# Approximate values from a learned model for materials that may not exist (not calculations)

| compound | space group | case | theory | remark | result |
|---|---|---|---|---|---|
| Y$_8$MnFe$_4$Sc$_2$InO$_{24}$ | I4$_1$ | - | ML-r2SCAN meta-GGA | - | modulus of elasticity in shear 76 GPa |
| Zr | P63/mmc | dilute Ti solute | ML-r2SCAN meta-GGA | - | E$_{sol}$ relative to the pure solute element 0.26 eV |
| ScAsS$_3$ | Pnma | Ni$_{\mathrm{Sc}}$ | ML-HSE06 hybrid DFT | further charges may be stable | transition level ε(0/1-) measured from the VBM 0.64 eV |
| Sn3TiO7 | P21 | - | ML-HSE06 hybrid DFT | - | predicted band gap 1.82 eV |
| TaVNi | Amm2 | - | ML-r2SCAN meta-GGA | - | ΔH$_f$ -0.21 eV per atom |
| AuZn on AlGaN2(10-10) | - | - | ML-r2SCAN meta-GGA | - | γ$_{int}$ 1.35 J/m² |
| Sc$_2$Co$_{17}$H$_3$ | I$\bar{4}$2d | - | ML-r2SCAN meta-GGA | - | ΔH$_f$ -0.07 eV per atom |
| GaAs0.9375Sb0.0625/In0.625Ga0.375P on GaP(001) | - | - | ML-HSE06 + spin-orbit coupling | this method failed a lab check | ΔE$_v$ (GaAs$_{0.9375}$Sb$_{0.0625}$ relative to In$_{0.625}$Ga$_{0.375}$P) 0.57 eV |
| MgAl$_2$GeP$_4$ | Pmn2$_1$ | - | ML-r2SCAN meta-GGA | - | ΔH$_f$ -0.57 eV per atom |
| Ni$_3$VO$_5$(111) slab | Pca2$_1$ | from the bulk band edges | ML-HSE06 hybrid DFT | - | ionization energy 5.72 eV |
| In0.4375Ga0.5625Sb/InAs on InAs(001) | - | - | ML-HSE06 + spin-orbit coupling | this method failed a lab check | ΔE$_c$ (InAs relative to In$_{0.4375}$Ga$_{0.5625}$Sb) -0.80 eV |
| bilayer ReNiS4 | - | - | ML-r²SCAN+rVV10 | this method failed a lab check | work of adhesion (W$_{ad}$) 0.329 J/m² |
| crystalline Ru$_3$Ti on top of a-HfO$_2$ | - | - | ML-r2SCAN meta-GGA | a learned potential made the glass | unrelaxed work of separation 2.91 J/m² |
| crystalline Tc$_3$W on top of a-ZrO$_2$, interfacial oxygen 7 nm⁻² | - | - | ML-r2SCAN meta-GGA | a learned potential made the glass; this method failed a lab check | effective work function 4.71 eV |
| P-4m2 Si3Ge(112) [diamond structure (110)] on Fm-3m CaF2(110) | - | - | ML-r²SCAN+rVV10 with HSE06 band edges | - | ΔE$_v$ (Si$_3$Ge relative to CaF$_2$) 6.38 eV |